According to ML-r²SCAN, Pb3Pr2Si3O12 in C2/c has a cohesive energy of 6.0 eV/atom.

According to ML-r2SCAN+rVV10, P63/mmc BN(0001) on P63/mmc WTe2(0001), fit 2 has an interface dipole of -0.2 eV.

According to ML-r2SCAN+rVV10, amorphous Al89La9Si2 oxide (remark: a learned potential made the glass) has a mean coordination of the cations of 4.8.

At the ML-r²SCAN level, Mo2SiO6 in P42/mnm shows an elastic constant (C11) of 366 GPa.

According to ML-r2SCAN+U shifted to the HSE06 gap, NiAl4O8 in C2/m has a refractive index at 589 nm of 2.1.

According to ML-r²SCAN, sodium strontium palladium selenide (Na8SrPd3Se8) in Cmc21 has an electron polaron mass of 1.1 m_e.

At the ML-r²SCAN level, InTa7O19 in P-6c2 shows a strongest infrared line of 361 cm-1.

At the ML-r²SCAN level, V4Mo7AuSe8S8 in R3 shows a plasmonic quality −ε1/ε2 at 633 nm of 0.0.